Estimates, from a fitted model

For each compound: ML-estimated thermal conductivity κ [W/(m K)]; ML-estimated highest Γ-point phonon frequency [cm⁻¹]; ML-estimated Debye θ [kelvins]; ML-estimated formation enthalpy [eV/atom]; ML-estimated linear thermal expansion coefficient [10⁻⁶/K]
As1 Ni7 Ru4 is 13 297 394 -0.05 10.6
Gd1 Ge2 H1 O6 [P-1, no. 2] is 2.5 1509 401 -2.3 8.1
Ge3 Ir1 is 9 257 291 -0.11 10.5
Cu1 La2 S12 Ti4 is 0.80 419 330 -1.7 14.1
Ga0.97Bi0.03 is 28 216 260 -0.04 19.2
Fe1 Sb1 Zr1 is 9 262 328 -0.59 10.8
Na1 Se3 Tl5 is 0.39 170 114 -0.48 26.4
Ca5Ga2Sb6 is 1.4 234 243 -0.9 15.6